Estimates for ideal, clean interfaces

With estimated r²SCAN+rVV10, we obtain for a cubic TbHg(110)/cubic Nb₃Al₂C(110) stack a work of separation W_sep of 2.79 J m⁻².
With estimated r²SCAN+rVV10, we obtain for an AgMg(110)/PbF₂(110) stack (remark: this method failed a lab check: a work of adhesion's change between two substrates) a work of separation W_sep of 0.81 J m⁻².
Calculations on a fcc Cu(111)/tetragonal Nb₄N₅(001) stack with estimated r²SCAN+rVV10 yield a work of separation W_sep of 1.83 J m⁻².
With estimated r²SCAN+rVV10, we obtain for P4/mbm KAlF4(001) on P42/mnm Bi2MgO6(100) a work of separation W_sep of 0.26 J m⁻².
With estimated r²SCAN+rVV10, we obtain for a monoclinic In₂Ge₂O₇(110)/rock-salt TbN(100) stack a work of separation W_sep of 1.83 J m⁻².
With estimated r²SCAN+rVV10, we obtain for a rhombohedral MoB₂(101̄1)/orthorhombic YGe₃(001) stack a work of separation W_sep of 3.22 J m⁻².
Calculations on a rhombohedral RbLuS₂(0001)/tetragonal Ba₂ZnN₂(110) stack with estimated r²SCAN+rVV10 yield a work of separation W_sep of 0.19 J m⁻².
With estimated r²SCAN+rVV10, we obtain for a cubic Rb₂O(110)/monoclinic BiSe₂(100) stack a work of separation W_sep of 1.18 J m⁻².
Calculations on a fcc Au(110)/MAX-phase Ti₂GaN(0001) stack with estimated r²SCAN+rVV10 yield a work of separation W_sep of 4.2 J m⁻².
With estimated r²SCAN+rVV10, we obtain for P4/mmm MnAl(001) on P-4m2 Ga2AsP(100) [zincblende (110)] (remark: this method failed a lab check: work of separation) a work of separation W_sep of 2.36 J m⁻².
Calculations on a Na(110)/Pd₂Si(112̄1) stack with estimated r²SCAN+rVV10 (remark: this method has passed no lab check, and failed one on pairs that react) yield a work of separation W_sep of 1.47 J m⁻².
With estimated r²SCAN+rVV10, we obtain for a fcc Cu(111)/cubic LaNi₂(111) stack a work of separation W_sep of 2.74 J m⁻².
Calculations on a hexagonal Ti(0001)/trigonal CaZn₂P₂(0001) stack with estimated r²SCAN+rVV10 (remark: this method failed a lab check: work of separation) yield a work of separation W_sep of 2.74 J m⁻².
Calculations on Fm-3m YB12(111) on R-3m Bi(0001) with estimated r²SCAN+rVV10 yield a work of separation W_sep of 1.09 J m⁻².
With estimated r²SCAN+rVV10, we obtain for P63/mmc Ti2InN(10-10) on Cmcm BaZnOS(110) (remark: this method failed a lab check: work of separation) a work of separation W_sep of 1.7 J m⁻².
Calculations on a Fe(110)/zinc blende-structured SiC(110) stack with estimated r²SCAN+rVV10 (remark: this method failed its lab check) yield a work of separation W_sep of 3.86 J m⁻².